Within ML-r2SCAN+rVV10, the (001) surface of AgIn5Te8 in P-42m is found to have a surface energy σ of 0.26 J m⁻². Within ML-r2SCAN on a learned potential's paths, Mg migration by the vacancy mechanism in La2HfMg6Ge2N10 in Pnma (charge: 2, path: the easiest) is found to have an activation energy for migration of 1.54 eV. hexagonal ScTe(10-10)/monoclinic Sc2Si2O7(110) was studied in ML-r2SCAN+rVV10 (remark: this method failed a lab check), where its work of separation equals 0.38 J m⁻². Zn8Cd4Te3Se9 in Pmm2 was studied in ML-DD-RSH-CAM with spin-orbit coupling, where its estimated bandgap equals 1.93 eV. amorphous Hf26.8Zr6.3Si1.7O56N9.1 was studied in ML-r2SCAN+rVV10 (remark: a learned potential made the glass), where its volumetric mass density equals 8.61 g/cm³. Within ML-r2SCAN meta-GGA, Hf2ON2 in #11 is found to have a G of 101 GPa. Within ML-r2SCAN meta-GGA, magnesium metastannate (MgSnO3) in #2 is found to have an optical dielectric constant calculated with r2SCAN of 3.50. Within ML-r2SCAN meta-GGA, CuAlO2 in P63/mmc is found to have a clamped-ion dielectric permittivity ε(∞) of 5.15. the Cr2SrAs2(001) surface in #139 was studied in ML-RPBE, where its DFT-RPBE adsorption energy E_ads of H equals -0.07 eV. Within ML-r2SCAN meta-GGA, CuScPbS3 in #63 is found to have a hole mass of 1.03 m_e. HfLaB4 in #191 was studied in ML-r2SCAN meta-GGA, where its formation energy per atom equals -0.70 eV per atom. the Rh2BaO4(110) surface in #227 was studied in ML-r2SCAN meta-GGA, where its surface energy σ equals 1.20 J m⁻².